LiAl(PO4)F (#12) by ML-DFT-r2SCAN → formation energy -2.97 eV/atom
Ca3Nb4Ga15Co2Au3 (I-4m2) by ML-DFT-r2SCAN → formation energy -0.41 eV/atom
RbGaBiP3 (#62) by ML-DFT-r2SCAN → formation energy -0.33 eV/atom
Sr2ScSn12Ge6As6 (#1) by ML-DFT-r2SCAN → formation energy -0.23 eV/atom
Pb2CuGaO4 (#14) by ML-PBE0 → formation energy -1.21 eV/atom
niobium arsenide (#63) by ML-DFT-r2SCAN → formation energy -0.70 eV/atom
Mg2Ir3P (#2) by ML-DFT-r2SCAN → formation energy -0.54 eV/atom
Fe8Bi5Pd12Pt25 (#1) by ML-r2SCAN+rVV10 → formation energy -0.19 eV/atom
CdSn2Cl6 (C2/m) by ML-r2SCAN+rVV10 → formation energy -1.25 eV/atom
Hf4InAlC2 (P-6m2) by ML-DFT-r2SCAN → formation energy -0.79 eV/atom
TaO(PO4) (Imm2) by ML-DFT-r2SCAN → formation energy -2.78 eV/atom
Zr2NbBi2B4 (P-6m2) by ML-DFT-r2SCAN → formation energy -0.66 eV/atom